Machine-learning estimates, not calculations

At the estimated HSE06 level, Mg substituting for Si paired with Cu on the Si sublattice at nearest-neighbour distance in 4H-SiC (remark: shallow levels aren't counted) shows a position of the +1/0 level above the VBM of 0.12 eV.
According to estimated r2SCAN, interstitial H with charge +1 in bixbyite In2O3 has a long-range migration barrier of 0.77 eV.
At the surrogate HSE06 level, Ca on Si's site next to interstitial Mn in β-Si3N4 (remark: shallow levels aren't counted) shows a transition level above valence band (+1/0) of 1.51 eV.
At the ML-estimated r2SCAN level, interstitial tin diffusion in AlAs [F-43m] (zinc-blende, charge +4) shows a diffusion barrier of 2.16 eV.
According to ML-HSE06, a single Co interstitial adjacent to the Ag_Si substitutional defect in diamond cubic Si [Fd-3m] has a binding energy with the Fermi level at the conduction band's bottom of 1.37 eV.
At the estimated HSE06 level, a complex of a silicon atom occupying a carbon site and tin in place of one carbon atom in C [Fd-3m] shows a binding energy of the +2 complex of -1.79 eV.
At the ML-estimated HSE06 level, an As atom occupying a Ge site next to Nb on the Ge site in alpha-quartz GeO2 [P3121] shows a E_B (neutral) of 2.39 eV.
According to ML-predicted HSE06, an interstitial Cl atom with Fe occupying one Ga site as its nearest neighbour in zinc-blende GaAs (remark: shallow levels aren't counted) has a E(0/-1) − E_VBM of 1.01 eV.
At the ML-predicted HSE06 level, Re_Hf + V_Hf complex with charge -1 in polar orthorhombic HfO2 shows a long-range migration barrier of 3.1 eV.
According to ML-estimated HSE06, O at a site normally held by N and Ga at an interstitial site on neighbouring sites in hexagonal GaN has an energy released by the reaction O_N(+1) + Ga_i(+1) + e⁻ → O_N–Ga_i(+1) of 0.4 eV.
According to estimated HSE06, a complex of a single H interstitial and a single Cl atom replacing O at nearest-neighbour separation in rock-salt MgO has a neutral complex dissociation energy of 3.16 eV.
According to estimated HSE06, Mo on In's site next to interstitial H in zinc-blende InP (remark: shallow levels aren't counted) has a thermodynamic +2/+1 level above the valence band of 0.69 eV.
According to surrogate HSE06, the N_O-W_Zr complex in monoclinic ZrO2 (remark: shallow levels aren't counted) has a +4/+1 charge-state transition energy above the VBM of 1.24 eV.
According to estimated HSE06, the Fe_i-K_i pair in 2H-MoS2 [P63/mmc] has a binding energy (positive if they attract) (Fermi level at the conduction band's bottom) of 0.07 eV.
According to surrogate r2SCAN, the Sn interstitial carrying total charge +2 in rhombohedral LiTaO3 has a migration barrier of 1.64 eV.
At the estimated HSE06 level, a nearest-neighbor pair of a Mg atom occupying a B site and C on the B site in bulk hexagonal BN (remark: shallow levels aren't counted) shows a transition level for 0/-1 relative to the VBM of 4.92 eV.
According to surrogate r2SCAN, Fe atom at an interstitial site in charge state +3 in rutile SnO2 has an energy barrier for diffusion (excluding formation) of 0.54 eV.
According to surrogate HSE06, a nearest-neighbor pair of Si at an O site and a C_Si substitution in α-quartz SiO2 has an energy released by the reaction C_Si(0) + Si_O(+2) → C_Si–Si_O(+2) of 3.98 eV.
According to ML-HSE06, a nearest-neighbor pair of a Be interstitial and Zn substituting for Ga in crystalline InGaZnO4, with Ga and Zn ordered in rows has a binding energy with pair and constituents neutral of 3.54 eV.
According to surrogate HSE06, interstitial Sb in the +1 charge state in Cu2O (cuprite) has a migration enthalpy of 0.59 eV.
According to ML-predicted HSE06, an interstitial H atom adjacent to an interstitial Li atom in wurtzite ZnO (remark: shallow levels aren't counted) has a ε(+2/0) referenced to the valence band edge of 2.52 eV.
At the ML-estimated HSE06 level, W on B's site next to a vacancy of As in cubic BAs (remark: shallow levels aren't counted) shows a distance of the 0/-1 level below the conduction band of 0.31 eV.
According to ML-estimated HSE06, the nearest-neighbour pair of Co at an interstitial site and a vacancy left by a missing O atom in β-Ga2O3 has a binding energy (Fermi level at the conduction band's bottom) of 0.36 eV.
According to ML-HSE06, one Sc atom in place of a host La atom directly beside K at an interstitial site in hexagonal La2O3 has a binding energy for E_F pinned at mid-gap of 0.42 eV.
At the ML-HSE06 level, the Be-on-Zr substitution immediately neighbouring the Sc_Hf substitutional defect in Hf0.5Zr0.5O2 in hafnia's polar orthorhombic form, with Hf and Zr in alternate (001) planes (remark: shallow levels aren't counted) shows a ε(0/-1) above the valence band maximum of 1.08 eV.
According to estimated HSE06, W occupying one Si site next to a single Si vacancy in zircon-type HfSiO4 has a defect-pair binding energy for W_Si(-1) + v_Si(-4) → W_Si–v_Si(-5) of -0.84 eV.
At the estimated HSE06 level, one Be atom in place of a host Al atom paired with Ge substituting for Al at nearest-neighbour distance in alpha-Al2O3 shows a binding energy of the neutral pair of 5.48 eV.
According to estimated r2SCAN, the -1 state of the N_F-V_F pair in YF3 (orthorhombic) has a migration energy of 0.88 eV.
At the ML-estimated HSE06 level, the Pd_Ge-Se_Ge complex in α-Ge shows a Fermi-level-dependent binding energy at the valence band's top of 0.76 eV.
At the estimated HSE06 level, the Sr_Sc-Y_Sc complex in cubic Sc2O3 [Ia-3] shows a neutral complex dissociation energy of 0.07 eV.
According to ML-HSE06, substitutional C on the O sublattice next to interstitial Co in wurtzite BeO has a complex binding energy, C_O(+2) + Co_i(+2) → C_O–Co_i(+4) of -0.85 eV.
At the ML-estimated HSE06 level, a complex of P replacing a Zn atom and a H interstitial in cubic ZnSe (remark: shallow levels aren't counted) shows a transition level above valence band (+2/0) of 1.09 eV.